Estimates for ideal, clean interfaces

Crystal & Method & Remark & Result \\
\hline
bct In (101)/ζ-Fe2N-type W$_2$C (010) & ML-r2SCAN+rVV10 & - & work of separation per unit area 2.69 J/m2 \\
monoclinic Cu$_6$Sn$_5$ (110)/CsCl-type TiRe (100) & ML-r2SCAN+rVV10 & - & work of separation per unit area 3.71 J/m2 \\
cubic PbS (100)/trigonal TiS$_2$ (0001) & ML-r2SCAN+rVV10 & - & work of separation per unit area 0.54 J/m2 \\
Bi (0001)/TaSi$_2$ (0001) interface & ML-r2SCAN+rVV10 & this method has passed no lab check, and failed one on pairs that react & interface separation energy 1.23 J/m2 \\
hexagonal WC (10-10)/B1 NaI (110) & ML-r2SCAN+rVV10 & this method failed a lab check: work of separation & work of separation per unit area 0.41 J/m2 \\
hexagonal Ru (0001)/cubic YSe (100) & ML-r2SCAN+rVV10 & - & work of separation per unit area 2.24 J/m2 \\
hexagonal Be (10-11)/orthorhombic AlGaN$_2$ (110) [wurtzite (10-10)] & ML-r2SCAN+rVV10 & this method failed a lab check: work of separation & work of separation per unit area 2.1 J/m2 \\
cubic InP (110)/rhombohedral KYS$_2$ (0001) & ML-r2SCAN+rVV10 & - & work of separation per unit area 0.21 J/m2 \\
tetragonal Nb$_5$Si$_3$ (100)/orthorhombic CuTe (001) & ML-r2SCAN+rVV10 & - & work of separation per unit area 1.86 J/m2 \\
F-43m ZnTe(100) on I-4 Cu2ZnGeTe4(100) & ML-r2SCAN+rVV10 & - & work of separation per unit area 1.23 J/m2 \\
face-centered cubic Ag (111)/hexagonal MgTe (11-20) & ML-r2SCAN+rVV10 & this method failed a lab check: work of separation & work of separation per unit area 0.71 J/m2 \\
A15 Nb$_3$Au (111)/cubic SrF$_2$ (111) & ML-r2SCAN+rVV10 & this method failed a lab check: work of separation & work of separation per unit area 1.53 J/m2 \\
cubic YPd$_3$ (111)/hexagonal NbN (10-11) & ML-r2SCAN+rVV10 & - & work of separation per unit area 3.25 J/m2 \\
P-3m1 Ag2F(10-10) on Cmcm ScGe(001) & ML-r2SCAN+rVV10 & - & work of separation per unit area 2.49 J/m2 \\
CuAu-type NbIr (110)/cubic BaSnO$_3$ (110) & ML-r2SCAN+rVV10 & this method failed a lab check: work of separation & work of separation per unit area 2.84 J/m2 \\
cubic ZrN (100)/orthorhombic Rb$_2$S$_3$ (110) & ML-r2SCAN+rVV10 & this method failed a lab check: work of separation & work of separation per unit area 0.71 J/m2 \\
orthorhombic Ta$_5$B$_6$ (010)/cubic MgSe$_2$ (100) & ML-r2SCAN+rVV10 & this method failed a lab check: work of separation & work of separation per unit area 1.38 J/m2 \\
Pt (111)/ReB$_2$ (11−20) interface & ML-r2SCAN+rVV10 & this method has passed no lab check, and failed one on pairs that react & interface separation energy 4.84 J/m2 \\
hexagonal Ti$_2$InN (0001)/cubic ZrO$_2$ (111) & ML-r2SCAN+rVV10 & this method failed a lab check: work of separation & work of separation per unit area 2.46 J/m2 \\
tetragonal Ba$_2$ZnN$_2$ (001)/orthorhombic CaSc$_2$O$_4$ (001) & ML-r2SCAN+rVV10 & - & work of separation per unit area 1.02 J/m2 \\
orthorhombic K$_2$Se$_3$ (110)/monazite-type LaVO$_4$ (001) & ML-r2SCAN+rVV10 & - & work of separation per unit area 0.55 J/m2 \\
C2/m Ga2O3(100) on R-3 Ba2BiSbO6(01-12) & ML-r2SCAN+rVV10 & - & work of separation per unit area 1.1 J/m2 \\
hexagonal Ho (10-10)/orthorhombic Si$_2$N$_2$O (100) & ML-r2SCAN+rVV10 & this method failed a lab check: work of separation & work of separation per unit area 3.78 J/m2 \\
cubic YbHg (110)/cubic CdF$_2$ (110) & ML-r2SCAN+rVV10 & this method failed a lab check: work of separation & work of separation per unit area 2.23 J/m2 \\